# Properties predicted by machine learning for known or invented materials

ML-r2SCAN+rVV10 run on ordered Mg0.5Hg0.5In2Se4 (space group F-43m) finished: electron effective mass = 0.088 m_e
ML-r2SCAN+rVV10 run on UOICl2 (space group C2/m) finished: electron effective mass = 14.5 m_e